These calculated values have been blurred a little, so none is exact

According to approximate HSE06, the La_Sr-Sc_Ti pair in tetragonal SrTiO3 (I4/mcm) (remark: sensitive to the host's soft mode; the perfect host can distort, which the reference lacks) has a binding energy (positive if they attract) (between neutral defects) of 3.47 eV.

At the approximate HSE06 level, C occupying one O site immediately neighbouring the Y_Hf substitutional defect in Hf0.5Zr0.5O2 in hafnia's polar orthorhombic form, with Hf and Zr in alternate (001) planes shows an energy gain upon C_O(-1) + Y_Hf(-1) → C_O–Y_Hf(-2) of 0.1 eV.

At the approximate HSE06 level, an extra F atom between lattice sites immediately neighbouring P occupying one Si site in 4H-SiC shows a binding energy for all-neutral constituents of 3.2 eV.

At the approximate HSE06 level, Se substituting for S next to Ta substituting for Mo in 2H-MoS2 shows a binding energy (positive if they attract) (Fermi level at mid-gap) of -0.13 eV.

At the approximate HSE06 level, the first-neighbour pair formed by N occupying one O site and Ca occupying one Al site in α-Al2O3 (remark: the host may rearrange around Ca_Al–N_O(+2)) shows a defect-pair binding energy for Ca_Al(0) + N_O(+2) → Ca_Al–N_O(+2) of 2.72 eV.

According to approximate HSE06, a S_Si substitution next to a C interstitial in diamond cubic Si (remark: S_Si–C_i(0) can rearrange into a lower defect; S_Si–C_i(0) has rearranged away from the named sites; S_Si–C_i can rearrange into a lower defect) has a neutral binding energy of 3.04 eV.

According to approximate HSE06, the As_N substitutional defect in the first coordination shell of the As_N substitutional defect in hexagonal GaN has a neutral complex dissociation energy of 0.39 eV.

At the approximate HSE06 level, the 1NN complex of Mg on the Hf sublattice with F substituting for O in HfO2 (Pca21) (remark: the host may rearrange around F_O–Mg_Hf(+1); the host may rearrange around Mg_Hf(0)) shows a charge-conserving binding energy for F_O(+1) + Mg_Hf(0) → F_O–Mg_Hf(+1) of 0.62 eV.